rubidium cobalt iridium sulfide (RbCoIrS$_{3}$) (P2$_{1}$/m), $\mathrm{H_{i}}$ by an ML model of the study of a defect (r2SCAN+rVV10, against HSE06's band edges) (remark: further charges may be stable) -> E$_{form}$ (mid-gap Fermi level, growth conditions favoring the defect) 1.5 eV